ML estimates for possibly hypothetical materials (not first-principles results).

ML-r²SCAN predicts that hexagonal Ta2ZnC [#194] has a 33 component of the elastic stiffness tensor in Voigt notation of 304 GPa.
ML-r²SCAN predicts that rhombohedral Sr7ScBi3F24 [#148] has a 33 component of the elastic stiffness tensor in Voigt notation of 117 GPa.
ML-r²SCAN gives La4CoAs8 [Pmm2] a 33 component of the elastic stiffness tensor in Voigt notation of 117 GPa.
ML-r²SCAN predicts that orthorhombic SiZr5Te10 [#51] has a 33 component of the elastic stiffness tensor in Voigt notation of 54 GPa.
ML-r2SCAN+rVV10 predicts that La3GeTe2 [Immm] has a 33 component of the elastic stiffness tensor in Voigt notation of 106 GPa.
ML-r²SCAN gives Sc3BiTe3 [C2/m] a 33 component of the elastic stiffness tensor in Voigt notation of 88 GPa.
ML-r2SCAN and PBEsol+U gives rhombohedral SrZrB2S6 [#148] a 33 component of the elastic stiffness tensor in Voigt notation of 52 GPa.
ML-r²SCAN gives monoclinic Mn2Ir3Sn [#12] a 33 component of the elastic stiffness tensor in Voigt notation of 346 GPa.
ML-r²SCAN predicts that tetragonal Sr2RhAu3Al4 [#115] has a 33 component of the elastic stiffness tensor in Voigt notation of 117 GPa.
ML-r²SCAN predicts that tetragonal NbPd6Sc [#123] has a 33 component of the elastic stiffness tensor in Voigt notation of 272 GPa.
ML-r²SCAN gives rhombohedral Mo3AuZn8 [#160] a 33 component of the elastic stiffness tensor in Voigt notation of 278 GPa.
ML-r²SCAN gives hexagonal H3PtGa3Ge2 [#189] a 33 component of the elastic stiffness tensor in Voigt notation of 96 GPa.